Neural-network predictions for real and hypothetical materials (not simulated directly).

[ML-r²SCAN+rVV10] MgAl2GeSb4 [I-42m] (remark: without LO-TO splitting): maximum zone-center phonon frequency (no LO-TO splitting) = 326 cm^-1
[ML-GGA-PBEsol] Mg₂Si₁₀Mo₂W₂N₃ (221) surface [P4/mmm]: surface formation energy = 2.0 J m-2
[ML-HSE06] a-Si-Ta-Ti-Y-O (cation ratio Si:Ta:Ti:Y = 56:30:9:5) (remark: a learned potential made the glass): estimated energy gap including band tails = 4.8 eV
[ML-r²SCAN] Y₃Ni₃Ge₆Mo₃Ir₂ [Cmcm]: G = 84 GPa
[ML-r²SCAN+rVV10] Nb₂MnSi₂ (401) surface [C2/m]: E_vac − EF = 4.3 eV
[ML-r²SCAN+U] VWO₄ [Pc]: B0 = 222 GPa
[ML-r²SCAN] Co5Ga [R-3m]: G = 78 GPa
[ML-r²SCAN+U] NiTi(VO₄)₂ [R3]: estimated Eg = 2.6 eV
[ML-r²SCAN] NdPtSb [F4̄3m], at 300 K: isotopically pure lattice thermal conductivity = 2.4 W m-1 K-1
[ML-r²SCAN+rVV10] Ti₃NS₂ [P3̄m1] (remark: without LO-TO splitting): maximum zone-center phonon frequency (no LO-TO splitting) = 547 cm^-1
[ML-r²SCAN] HfTiO4 [P21], (100) surface: ionization potential = 7.8 eV
[ML-r²SCAN+rVV10] amorphous boron-carbon (19 at.% B and 81 at.% C, 3.013 g/cm3) (remark: a learned potential made the glass): Young's modulus E = 632 GPa
[ML-r²SCAN+rVV10] film of ferroelectric orthorhombic HfO₂(100) on tetragonal NiF₂(110) (remark: this method failed a lab check): ideal work of separation = 1.6 J m-2
[ML-r²SCAN with hybrid band edges] film of a-B₀.₈Sc₀.₂O₁.₅ on InAs (remark: a learned potential made the glass; this method failed a lab check): conduction band discontinuity (B₀.₈Sc₀.₂O₁.₅ minus InAs) = 5.0 eV
[ML-r²SCAN+rVV10 with HSE06 band edges] cubic LaPb₃(100)/rhombohedral Y₆WO₁₂(011̄2) interface (remark: this method failed a lab check): n-type Schottky barrier height = 0.4 eV
[ML-vdW-DF3-opt2] MgBeSe₂ [I4̄2d]: estimated Eg = 2.8 eV